# Values estimated by a neural network

* rhombohedral La2 Rh1 Sr1 Y1 in R-3m, no. 166: ML-r²SCAN interband ε2 (0.75 eV) 39
* orthorhombic Ge9 Pd6 Sc10 Y5 in Immm, no. 71: ML-r²SCAN interband ε2 (0.75 eV) 26
* ErNiAl4 in Cmcm: ML-r²SCAN interband ε2 (0.75 eV) 46
* orthorhombic Ag1 Al3 Co1 in Cmcm, no. 63: ML-r²SCAN interband ε2 (0.75 eV) 28
* tetragonal Al1 Fe3 Hf1 Ta1 in P-4, no. 81: ML-r²SCAN interband ε2 (0.75 eV) 34
* orthorhombic Ba3 Pd2 Pt2 Sn2 Sr3 in Cmmm, no. 65: ML-r²SCAN interband ε2 (0.75 eV) 20
* orthorhombic Ge1 Rh4 Y5 Zn6 in Cmcm, no. 63: ML-r²SCAN interband ε2 (0.75 eV) 58
* ZrVBi in Pmm2: ML-r²SCAN interband ε2 (0.75 eV) 33
* hexagonal Al14 Ca3 Fe1 Sc1 Zn6 in P-6m2, no. 187: ML-r²SCAN interband ε2 (0.75 eV) 59
* orthorhombic In12 P3 Sn9 Sr4 in Amm2, no. 38: ML-r²SCAN interband ε2 (0.75 eV) 53
* orthorhombic Ag1 Au1 Sr2 in Amm2, no. 38: ML-r²SCAN interband ε2 (0.75 eV) 31
* hexagonal Mg3 Tm5 in P63/mcm, no. 193: ML-r²SCAN interband ε2 (0.75 eV) 48
* rhombohedral Bi6 Li3 Rh3 Si2 Sn10 in R3m, no. 160: ML-r²SCAN interband ε2 (0.75 eV) 32
* tetragonal Bi1 Sb1 Th1 in P4/nmm, no. 129: ML-r2SCAN+rVV10 interband ε2 (0.75 eV) 19
* orthorhombic Ag1 Au1 Ca2 in Pmc21, no. 26: ML-r²SCAN interband ε2 (0.75 eV) 44
* ZnGaAs2 in I-42d: ML-r2SCAN+rVV10 interband ε2 (0.75 eV) 15
* orthorhombic Cr2 Li18 Mo4 Ni9 Ti3 in Cmm2, no. 35: ML-r²SCAN interband ε2 (0.75 eV) 41
* orthorhombic Ag5 Au10 La4 Zn8 in Pmm2, no. 25: ML-r²SCAN interband ε2 (0.75 eV) 66
* orthorhombic Ti5 Zr1 in Cmmm, no. 65: ML-r²SCAN interband ε2 (0.75 eV) 50
* orthorhombic Ag4 As3 Ba2 Sn1 in Amm2, no. 38: ML-r2SCAN+rVV10 interband ε2 (0.75 eV) 19
* cubic Al2 Ca3 Rh6 in Im-3m, no. 229: ML-r²SCAN interband ε2 (0.75 eV) 54
* NbCuGe in Pnma: ML-r²SCAN interband ε2 (0.75 eV) 51
* hexagonal Hg2 La2 Ru5 Sc6 Zn1 in P63/mmc, no. 194: ML-r²SCAN interband ε2 (0.75 eV) 49
* monoclinic Ba4 Ir1 La2 Sn4 in C2/m, no. 12: ML-r²SCAN interband ε2 (0.75 eV) 16
* LaTa10V8Pd2Ru2 in P4/mmm: ML-r²SCAN interband ε2 (0.75 eV) 66
* tetragonal Ga1 Ir4 Mg5 in P4/mmm, no. 123: ML-r²SCAN interband ε2 (0.75 eV) 43
* tetragonal Fe3 O2 Pt10 Ti5 in P4/mmm, no. 123: ML-r²SCAN interband ε2 (0.75 eV) 35
* orthorhombic Cu3 Nb3 Pd2 in Pmmm, no. 47: ML-r²SCAN interband ε2 (0.75 eV) 65
* monoclinic Al13 Au1 La5 Ni1 in C2/m, no. 12: ML-r²SCAN interband ε2 (0.75 eV) 49
* Ti6RuSi2 in P-62m: ML-r²SCAN interband ε2 (0.75 eV) 49
* BaSAl4 in Pmma: ML-r²SCAN interband ε2 (0.75 eV) 26
* trigonal Ge2 Ni4 Sc3 Si2 in P-3m1, no. 164: ML-r²SCAN interband ε2 (0.75 eV) 26